Within ML-r2SCAN, In3Ag9Ir10 (P-6m2) is found to have an interband part of Im ε(ω) at a photon energy of 0.75 eV of 64.
Within ML-r2SCAN, Ba2SrSn6 (P-31m) is found to have an interband part of Im ε(ω) at a photon energy of 0.75 eV of 22.
AlAu₄Co (C2/m) was studied in ML-r2SCAN, where its interband part of Im ε(ω) at a photon energy of 0.75 eV equals 55.
Ta4MnRu3 (Pmmm) was studied in ML-r2SCAN, where its interband part of Im ε(ω) at a photon energy of 0.75 eV equals 40.
GaIn₂Mg (R3̄m) was studied in ML-r2SCAN, where its interband part of Im ε(ω) at a photon energy of 0.75 eV equals 85.
Mg7Ag3 (C2/m) was studied in ML-r2SCAN, where its interband part of Im ε(ω) at a photon energy of 0.75 eV equals 45.
ThHg2Sn (Fm-3c) was studied in ML-r2SCAN, where its interband part of Im ε(ω) at a photon energy of 0.75 eV equals 54.
Rh₁₁Fe₃Ga₂Zr₁₃ (P4/mbm) was studied in ML-r2SCAN, where its interband part of Im ε(ω) at a photon energy of 0.75 eV equals 50.
Within ML-r2SCAN, MgIn5Co3PdAu4 (Fd-3m) is found to have an interband part of Im ε(ω) at a photon energy of 0.75 eV of 49.
Within ML-r2SCAN, Rh₃Ni₂CoTi₂Ta (I4̄m2) is found to have an interband part of Im ε(ω) at a photon energy of 0.75 eV of 41.
In₂TiAl (Cmcm) was studied in ML-r2SCAN, where its interband part of Im ε(ω) at a photon energy of 0.75 eV equals 35.
SnInPd₂Sr (P2₁/m) was studied in ML-r2SCAN, where its interband part of Im ε(ω) at a photon energy of 0.75 eV equals 50.
Within ML-r2SCAN, Sc₁₈Ag₃B₅Ir₉Ru (P4mm) is found to have an interband part of Im ε(ω) at a photon energy of 0.75 eV of 50.
Mo₆Tc₁₀Zr₇Y (P3) was studied in ML-r2SCAN, where its interband part of Im ε(ω) at a photon energy of 0.75 eV equals 76.
Within ML-r2SCAN, Mg8Au2Ga3 (Cmmm) is found to have an interband part of Im ε(ω) at a photon energy of 0.75 eV of 72.
BaSr₂Si₉Pt₆ (I4mm) was studied in ML-r2SCAN, where its interband part of Im ε(ω) at a photon energy of 0.75 eV equals 37.
Re₂Au₅ (R3̄m) was studied in ML-r2SCAN, where its interband part of Im ε(ω) at a photon energy of 0.75 eV equals 55.
Sn₃GaZn₂₄Mg₁₀Ca (Pnma) was studied in ML-r2SCAN, where its interband part of Im ε(ω) at a photon energy of 0.75 eV equals 113.
Ca2Mg3Ag (Pmm2) was studied in ML-r2SCAN, where its interband part of Im ε(ω) at a photon energy of 0.75 eV equals 40.
Pd4Cu4Bi3 (Immm) was studied in ML-r2SCAN, where its interband part of Im ε(ω) at a photon energy of 0.75 eV equals 58.
O₃Pt₂In₃ (P6̄2m) was studied in ML-r2SCAN, where its interband part of Im ε(ω) at a photon energy of 0.75 eV equals 9.
Ru₅Cu₈In₅VTa (P3m1) was studied in ML-r2SCAN, where its interband part of Im ε(ω) at a photon energy of 0.75 eV equals 46.
RhSc₂As (Cmcm) was studied in ML-r2SCAN, where its interband part of Im ε(ω) at a photon energy of 0.75 eV equals 26.
Within ML-r2SCAN, Al₉Co₂K (P6/mmm) is found to have an interband part of Im ε(ω) at a photon energy of 0.75 eV of 11.